# Neural-network predictions for known or invented materials

At the ML-r2SCAN with HSE06's shift level, amorphous antimony-tellurium-selenium (26 at.% Sb, 13 at.% Te and 61 at.% Se) (remark: a learned potential made the glass; this method failed a lab check) shows an estimated Tauc gap of 1.06 eV.
At the ML-DFT-r2SCAN level, ZrTaO4F in No. 9 shows an electronic permittivity by r2SCAN of 4.29.
According to ML-r2SCAN+rVV10, C14H11BrO2S in P21 has a hole mass of 8.1 m_e.
According to ML-DFT-r2SCAN, YGa/AlSb(110) has an interface energy of -0.08 J/m².
According to ML-r2SCAN with HSE06's shift, amorphous B19.2Te15.8La1.8O63.2 (remark: a learned potential made the glass; this method failed a lab check) has an estimated Tauc gap of 3.91 eV.
According to ML-r2SCAN+U, Ni4TiPdO8 in No. 216 (evaluated at temperature T = 300 K) has an isotopically pure lattice thermal conductivity of 20.5 W/(m K).
According to ML-r2SCANh, CuFeO(AsO4) in No. 15 has an electronic permittivity of 4.36.
At the ML-r2SCAN+rVV10 with HSE06 band edges level, Co(0001) on ThO2(110) (fluorite structure) shows an electron barrier of 2.95 eV.
At the ML-OFR2 level, Pd8Si in No. 65 shows a formation energy of -0.26 eV per atom.
According to ML-DFT-r2SCAN, the As4YSi(1 0 1) surface in No. 62 has a surface energy of 0.67 J/m².
At the ML-DFT-r2SCAN level, largely disordered LaW on amorphous HfO2 with 2 O/nm² between them (remark: a learned potential made the glass; this method failed a lab check) shows an effective work function of 3.30 eV.
According to ML-DFT-PBEsol, YMnSi2 in No. 62 has a shear modulus of 85 GPa.
According to ML-BEEF-vdW, on RPBE's structures, the Ti2Nb3B6(1 3 1) surface in No. 65 has an adsorption energy of O by BEEF-vdW of -2.25 eV.
At the ML-DFT-r2SCAN level, ordered Zr2Cu2Te2.25S0.75 in No. 147 shows a formation energy of -0.83 eV per atom.
According to ML-DFT-r2SCAN, Hf14Cr15Ni7W in No. 123 has a plasma frequency of 2.44 eV.
At the ML model of the study of a defect (r2SCAN, against HSE06's band edges) level, interstitial Be in Bi2SiO5 in No. 15 (remark: further charges may be stable) shows a defect's formation energy in mid-gap, under the growth that favours it of 1.09 eV.